These calculated values have been blurred a little, so none is exact

At the approximate HSE06 level, a defect pair of a carbon interstitial and substitutional vanadium on the silicon site in 4H-SiC (#186) shows a complex binding energy for vanadium$_{\mathrm{Si}}$ (q = -1) + C$_{\mathrm{i}}$ (q = 0) ⇌ (vanadium$_{\mathrm{Si}}$–C$_{\mathrm{i}}$) (q = -1) (energy cost of separating the pair) of 2.07 eV. At the approximate HSE06 level, Sc on Hf's site next to W on Hf's site in monoclinic HfO2 (P21/c) shows a complex binding energy for Sc$_{\mathrm{Hf}}$ (q = -1) + W$_{\mathrm{Hf}}$ (q = -1) ⇌ (Sc$_{\mathrm{Hf}}$–W$_{\mathrm{Hf}}$) (q = -2) (energy cost of separating the pair) of -0.39 eV. At the approximate HSE06 level, a defect pair of substitutional silicon on the gallium site and substitutional calcium on the gallium site in monoclinic Ga$_2$O$_3$ shows a complex binding energy for Ca$_{\mathrm{Ga}}$ (q = 0) + Si$_{\mathrm{Ga}}$ (q = +1) ⇌ (Ca$_{\mathrm{Ga}}$–Si$_{\mathrm{Ga}}$) (q = +1) (energy cost of separating the pair) of -0.09 eV. According to approximate HSE06, a defect pair of substitutional scandium on the gallium site and substitutional manganese on the gallium site in hexagonal GaN has a complex binding energy for Fermi energy at the valence band edge (energy cost of separating the pair) of 0.7 eV.